These calculated values have been blurred a little, so none is exact

crystal, space group, system, functional, result
beta-gallium oxide, -, oxygen divacancy (V_{O}–V_{O}), approximate HSE06, binding energy (positive if they attract) (Fermi level at the conduction band's bottom) -0.2 eV
wurtzite GaN, P63mc, As on N's site next to Fe on Ga's site, approximate HSE06, binding energy (positive if they attract) (As_N(0) + Fe_Ga(-1) → As_N–Fe_Ga(-1)) 0.37 eV